Properties predicted by machine learning for real and hypothetical materials (not calculations):

Calculations on tetragonal C24H24BN (I-42m, tetragonal) with ML-r2SCAN+rVV10 yield an effective mass of a hole (m*_h) of 9.7 m_0.
Calculations on Ag3ZnF8 (Cm) with ML-DFT (r2SCAN) yield an effective mass of a hole (m*_h) of 7.5 m_0.
Calculations on trigonal RbYCaCl6 (P312, trigonal) with ML-r2SCAN+rVV10 yield an effective mass of a hole (m*_h) of 7.6 m_0.
With ML-r2SCAN+rVV10, we obtain for NaInGa2Br8 (P-3) an effective mass of a hole (m*_h) of 3.5 m_0.
With ML-r2SCAN+rVV10, we obtain for triclinic ordered MgIn0.5Ga0.5S2Cl (P-1, triclinic) an effective mass of a hole (m*_h) of 2.24 m_0.
With ML-r2SCAN+rVV10, averaged at 300 K, over all directions, we obtain for MgBPTe (Pmn21) an average effective mass of holes of 0.42 m_0.
With ML-DFT (r2SCAN), we obtain for triclinic BaSrZn2CuP3 (P1, triclinic) an effective mass of a hole (m*_h) of 0.50 m_0.
Calculations on tetragonal TlBa2NbO6 (I4/m, tetragonal) with ML-DFT (r2SCAN) yield an effective mass of a hole (m*_h) of 1.37 m_0.
Calculations on Ag2TiSe3 (C2/m) with ML-DFT (r2SCAN) yield an effective mass of a hole (m*_h) of 0.63 m_0.
With ML-DFT (r2SCAN), we obtain for cubic CsAsO3 (Fd-3m, cubic) an effective mass of a hole (m*_h) of 3.3 m_0.
Calculations on monoclinic Ba2SrGa2As4 (C2/m, monoclinic) with ML-r2SCAN+rVV10 yield an effective mass of a hole (m*_h) of 0.56 m_0.
Calculations on orthorhombic MgV2O6 (C222, orthorhombic) with ML-DFT (r2SCAN) yield an effective mass of a hole (m*_h) of 4.5 m_0.
With ML-r2SCAN+rVV10, we obtain for tetragonal Cs2KTaTe4 (I-42m, tetragonal) an effective mass of a hole (m*_h) of 1.05 m_0.
With ML-DFT (r2SCAN), we obtain for trigonal ordered K1.5Na0.5TeO4 (P-3m1, trigonal) an effective mass of a hole (m*_h) of 6.8 m_0.
Calculations on orthorhombic BaSb2Se4 (Fdd2, orthorhombic) with ML-r2SCAN+rVV10 yield an effective mass of a hole (m*_h) of 1.54 m_0.
Calculations on tetragonal LiTl2RuO6 (I4/m, tetragonal) with ML-DFT (r2SCAN) yield an effective mass of a hole (m*_h) of 2.86 m_0.
With ML-DFT (r2SCAN), we obtain for orthorhombic SrPb3Br4F4 (Pnma, orthorhombic) an effective mass of a hole (m*_h) of 2.39 m_0.
Calculations on monoclinic C5H6N4O4 (P21/c, monoclinic) with ML-r2SCAN+rVV10 yield an effective mass of a hole (m*_h) of 8.1 m_0.
Calculations on Li5VO4F (Cc) with ML-r2SCAN+U yield an effective mass of a hole (m*_h) of 24.1 m_0.
With ML-r2SCAN+rVV10, we obtain for triclinic C10H23NORh (P-1, triclinic) an effective mass of a hole (m*_h) of 22.5 m_0.
Calculations on C5H5BClF4Ga (C2/c) with ML-r2SCAN+rVV10 yield an effective mass of a hole (m*_h) of 5.7 m_0.
With ML-r2SCAN+U, we obtain for Cd30ZnNiO32 (P4/mmm) an effective mass of a hole (m*_h) of 1.60 m_0.
Calculations on tetragonal LiY5S8 (I-4, tetragonal) with ML-DFT (r2SCAN) yield an effective mass of a hole (m*_h) of 1.07 m_0.
With ML-r2SCAN+rVV10, we obtain for Ca3AlSb3 (P21/c) an effective mass of a hole (m*_h) of 0.44 m_0.